Task: estimate the ML-r²SCAN result for tetragonal In₂ZnRh₄Y (P4/mmm, no. 123).
Answer: mean imaginary part of the interband dielectric function from 800 to 2500 nm 27.8

Task: estimate the ML-r2SCAN+rVV10 result for triclinic AlAsSe₃S (P1, no. 1) (calculated at 300 K).
Answer: median speed of heat-carrying phonons 1.93 km/s

Task: estimate the ML-r²SCAN result for tetragonal Au₆Mn₂P (P4/mmm, no. 123).
Answer: lowest of the three principal unscreened plasma energies 4.55 eV

Task: estimate the ML-r2SCAN+rVV10 result for orthorhombic AuAgTeS₃ (Imm2, no. 44) (calculated at 300 K).
Answer: heat-capacity-weighted anharmonic linewidth-to-frequency ratio in percent 4.14